Surrogate-model predictions for possibly hypothetical materials (not simulated directly).

ML-r2SCANh gives CaCN2 (Pnnm) a static permittivity of 7.5. ML-DFT (r2SCAN) gives Bi2TiTa3SrP3O21 (P1) a static permittivity of 30.9. ML-r2SCAN and r2SCAN+rVV10 gives rubidium hexachlorotellurate (Rb2TeCl6) (I4/m) a static permittivity of 7.6. ML-r2SCAN and r2SCAN+rVV10 gives cobalt triantimonide (CoSb3) (Im-3) a static permittivity of 31.3. ML-DFT (r2SCAN) gives PtNa2Se2 (Cmc21) a static permittivity of 11.4. ML-DFT (r2SCAN) gives LaTaO4 (C2/m) a static permittivity of 20.9. ML-r2SCAN+U and HSE06 gives iron(II) dithionate (FeS2O6) (P-1) a static permittivity of 5.78. ML-r2SCAN+U and HSE06 gives Fe4V3B2Sb2O15 (P2/c) a static permittivity of 13.2.